According to ML-r2SCAN, Ni3Al on amorphous SiO2 (remark: a learned potential made the glass) has a work of adhesion W_ad for rigid separation of 0.72 J/m2. According to ML-r2SCAN, amorphous HfO₂ with a NiTc metal gate (remark: a learned potential made the glass) has a work of adhesion W_ad for rigid separation of 2.21 J/m2. At the ML-r2SCAN level, amorphous ZrO₂ with a crystalline TaVN₂ metal gate (remark: a learned potential made the glass) shows a work of adhesion W_ad for rigid separation of 2.52 J/m2. According to ML-r2SCAN, amorphous Al₂O₃ with a CaCr metal gate (remark: a learned potential made the glass) has a work of adhesion W_ad for rigid separation of 2.64 J/m2. According to ML-r2SCAN, La on amorphous HfSiO4 with 4.5 O/nm² between them (remark: a learned potential made the glass) has a work of adhesion W_ad for rigid separation of 2.84 J/m2. At the ML-r2SCAN level, Sr3Cd on amorphous HfO2 (remark: a learned potential made the glass) shows a work of adhesion W_ad for rigid separation of 2.47 J/m2. At the ML-r2SCAN level, amorphous HfO₂ with a crystalline W₃TaN₄ metal gate (remark: a learned potential made the glass) shows a work of adhesion W_ad for rigid separation of 1.36 J/m2. At the ML-r2SCAN level, Ni3Hf on amorphous Al2O3 (remark: a learned potential made the glass) shows a work of adhesion W_ad for rigid separation of 2.12 J/m2. According to ML-r2SCAN, amorphous Al₂O₃ with a Hf₃Ru metal gate, interfacial oxygen 2 nm⁻² (remark: a learned potential made the glass) has a work of adhesion W_ad for rigid separation of 3.36 J/m2. According to ML-r2SCAN, amorphous HfSiO₄ with a crystalline Cr₃Pt metal gate (remark: a learned potential made the glass) has a work of adhesion W_ad for rigid separation of 1.80 J/m2. According to ML-r2SCAN, amorphous HfSiO₄ with a crystalline YZrN₂ metal gate (remark: a learned potential made the glass) has a work of adhesion W_ad for rigid separation of 1.71 J/m2. At the ML-r2SCAN level, amorphous SiO₂ with a Pt₃Mo metal gate (remark: a learned potential made the glass) shows a work of adhesion W_ad for rigid separation of 0.62 J/m2. According to ML-r2SCAN, amorphous ZrO₂ with an AlCo metal gate (remark: a learned potential made the glass) has a work of adhesion W_ad for rigid separation of 2.43 J/m2. According to ML-r2SCAN, amorphous HfO₂ with a crystalline CuIr metal gate, interfacial oxygen 7 nm⁻² (remark: a learned potential made the glass) has a work of adhesion W_ad for rigid separation of 1.96 J/m2. According to ML-r2SCAN, amorphous ZrO₂ with a SbSr metal gate, interfacial oxygen 4.5 nm⁻² (remark: a learned potential made the glass) has a work of adhesion W_ad for rigid separation of 2.99 J/m2. At the ML-r2SCAN level, largely disordered Ga3Ba on amorphous ZrO2 (remark: a learned potential made the glass) shows a work of adhesion W_ad for rigid separation of 1.91 J/m2. According to ML-r2SCAN, amorphous ZrO₂ with a largely disordered Ag₃Ru metal gate (remark: a learned potential made the glass) has a work of adhesion W_ad for rigid separation of 0.98 J/m2. According to ML-r2SCAN, amorphous Al₂O₃ with a Pt₃Sb metal gate (remark: a learned potential made the glass) has a work of adhesion W_ad for rigid separation of 0.45 J/m2. According to ML-r2SCAN, amorphous Al₂O₃ with a crystalline Ti₃Au metal gate (remark: a learned potential made the glass) has a work of adhesion W_ad for rigid separation of 3.56 J/m2. At the ML-r2SCAN level, TaSi on amorphous ZrO2 (remark: a learned potential made the glass) shows a work of adhesion W_ad for rigid separation of 1.97 J/m2. At the ML-r2SCAN level, amorphous ZrO₂ with a CrAu metal gate, interfacial oxygen 4.5 nm⁻² (remark: a learned potential made the glass) shows a work of adhesion W_ad for rigid separation of 2.83 J/m2. At the ML-r2SCAN level, amorphous Al₂O₃ with a largely disordered MoSr metal gate, interfacial oxygen 4.5 nm⁻² (remark: a learned potential made the glass) shows a work of adhesion W_ad for rigid separation of 2.57 J/m2. According to ML-r2SCAN, amorphous SiO₂ with a Zr₃Pd metal gate (remark: a learned potential made the glass) has a work of adhesion W_ad for rigid separation of 2.71 J/m2. According to ML-r2SCAN, crystalline Ti3AlN4 on amorphous HfSiO4 (remark: a learned potential made the glass) has a work of adhesion W_ad for rigid separation of 1.23 J/m2. According to ML-r2SCAN, amorphous Al₂O₃ with a Pd₃Sr metal gate (remark: a learned potential made the glass) has a work of adhesion W_ad for rigid separation of 1.60 J/m2. According to ML-r2SCAN, crystalline Zr3MoN4 on amorphous HfO2 with 7 O/nm² between them (remark: a learned potential made the glass) has a work of adhesion W_ad for rigid separation of 4.56 J/m2. According to ML-r2SCAN, amorphous Al₂O₃ with a crystalline IrCaC₂ metal gate (remark: a learned potential made the glass) has a work of adhesion W_ad for rigid separation of 2.23 J/m2. At the ML-r2SCAN level, crystalline Re3Ti on amorphous Al2O3 (remark: a learned potential made the glass) shows a work of adhesion W_ad for rigid separation of 2.87 J/m2. According to ML-r2SCAN, Ba3Ta on amorphous HfO2 (remark: a learned potential made the glass) has a work of adhesion W_ad for rigid separation of 2.51 J/m2. At the ML-r2SCAN level, amorphous ZrO₂ with a largely disordered CrZr metal gate (remark: a learned potential made the glass) shows a work of adhesion W_ad for rigid separation of 4.40 J/m2. At the ML-r2SCAN level, amorphous Al₂O₃ with a GaTa metal gate (remark: a learned potential made the glass) shows a work of adhesion W_ad for rigid separation of 0.91 J/m2. At the ML-r2SCAN level, amorphous ZrO₂ with a BaTl metal gate, interfacial oxygen 4.5 nm⁻² (remark: a learned potential made the glass) shows a work of adhesion W_ad for rigid separation of 2.92 J/m2.